1. V₂Ag₅H₅Se₈Br₄ [Amm2, #38]: ML-r²SCAN effective mass of electrons 4.8 m_e
2. CaNiOS [P63mc]: ML-r2SCAN+rVV10 compression modulus 88 GPa
3. Te₂₀.₅Zr₁₀.₆Al₅.₅O₄₉.₅N₁₄ glass: ML-r2SCAN with HSE06's shift (remark: a learned potential made the glass; this method failed a lab check) estimated Tauc-plot optical bandgap 3.18 eV
4. magnesium mercury cadmium telluride MgHg₂CdTe₄ [I-42m, #121], La dopant on a Hg site: ML-HSE06 (remark: further charges may be stable) charge-state transition level (+/0) referenced to the VBM 1.14 eV
5. Ti-Zn-In compound Ti₂Zn₂In [P4/m, #83], (211) slab: ML-r²SCAN r²SCAN adsorption energy of Cl -2.44 eV
6. rhombohedral yttrium iodide (0001)/wurtzite-stannite copper zinc silicon sulfide (010) heterointerface: ML-r2SCAN+rVV10 with HSE06 band edges valence band lineup (YI₃ measured from Cu₂ZnSiS₄) -1.02 eV
7. orthorhombic BaSiN₂(010) with a bcc chromium(100) overlayer: ML-r2SCAN+rVV10 with HSE06 band edges (remark: this method failed a lab check) n-type Schottky barrier 2.38 eV
8. MgNb2O6 [Pnma], Mg migration by the vacancy mechanism, charge: 2, path: the easiest: ML-r2SCAN on a learned potential's paths E_mig 2.17 eV
9. monolayer PtS2 on Cd(10-10): ML-r2SCAN+rVV10 with HSE06 band edges (remark: this method failed a lab check) n-type Schottky barrier 0.72 eV
10. barium thulium copper sulfide BaTmCuS₃ [Cmcm, #63]: ML-r²SCAN r2SCAN-calculated ε_inf 6.03
11. Cu₂Si₁₃As₅P₃ [P-42m, #111], Cu vacancy hopping, ion charge: 2, path: the easiest: ML-r2SCAN on a learned potential's paths E_mig 1.43 eV
12. Zr6ZnNi3As4 [P-62m]: ML-r²SCAN bulk resistivity at room temperature 81 micro-ohm cm
13. interface between beryllium(0001) and disilicon dinitride oxide (110) (sinoite type): ML-r2SCAN+rVV10 (remark: this method failed a lab check) ideal work of separation (W_sep) 1.64 J/m2
14. CuScGeTe3 [Cmcm]: ML-r²SCAN bulk resistivity at room temperature 85 micro-ohm cm
15. La₄YInPdPt [P4/mmm, #123]: ML-r²SCAN ΔEf -0.67 eV atom⁻¹
16. calcium thallium gallium arsenide Ca₃Tl₄Ga₂As₈ [P1, #1]: ML-r2SCAN+rVV10 ΔEf -0.50 eV atom⁻¹
17. Ra2Ni2ClF7 [P21/m]: ML-HSE06 estimated band-gap energy 5.70 eV
18. aluminum nitride (0001) covered by vanadium digermanide: ML-r²SCAN interface energy per unit area 2.21 J/m2
19. In₀.₆₂₅Al₀.₂₅Ga₀.₁₂₅As/In₀.₁₂₅Al₀.₈₇₅P₀.₇₅Sb₀.₂₅ heterojunction, pseudomorphic on Zn₀.₅Cd₀.₅Se(001): ML-HSE06 with spin–orbit coupling (remark: this method failed a lab check) conduction band lineup (In₀.₁₂₅Al₀.₈₇₅P₀.₇₅Sb₀.₂₅ measured from In₀.₆₂₅Al₀.₂₅Ga₀.₁₂₅As) 0.29 eV
20. bilayer NiPHO3: ML-r2SCAN+rVV10 (remark: this method failed a lab check) interfacial work of separation 0.307 J/m2
21. GeSbSeS glass (atomic ratio Ge:Sb:Se:S = 7:55:35:3): ML-r²SCAN (remark: a learned potential made the glass) ε(0) 33.7
22. silver(100)/molybdenum ditelluride monolayer: ML-r2SCAN+rVV10 with HSE06 band edges (remark: this method failed a lab check) n-type Schottky barrier 0.47 eV
23. Si₂₃.₃Al₉.₅La₂.₅O₆₄.₇ glass: ML-r²SCAN (remark: a learned potential made the glass) estimated energy gap including band tails 4.39 eV
24. La₀.₅Y₀.₅InO₃/K₀.₅Ag₀.₅Ta₀.₅Sb₀.₅O₃ heterojunction, pseudomorphic on SrHfO₃(001): an ML model of a dielectric-dependent hybrid with spin–orbit coupling (remark: this method failed a lab check) valence band lineup (La₀.₅Y₀.₅InO₃ measured from K₀.₅Ag₀.₅Ta₀.₅Sb₀.₅O₃) 0.09 eV